crystal  space group  case  theory  remark  defect formation energy at mid-gap [eV]
Ca₅MgO₆  C2/m  Hᵢ, in the growth that favours it most  ML-r2SCAN with HSE06 band edges  further charges may be stable  1.41
CoB₃As₂P₄  Cm  P_Co, in the growth that favours it most  ML-r2SCAN with HSE06 band edges  further charges may be stable  2.92